Predictions of a model fitted to DFT for possibly hypothetical materials (not first-principles results)

## Hf2Rh6H (Fm-3m), (111) surface
ML-r2SCAN results
E_vac − E_F: 4.8 eV

## Ag4Zn3Al (I4/mmm), (103) surface
ML-r2SCAN results
E_surf: 1.0 J/m^2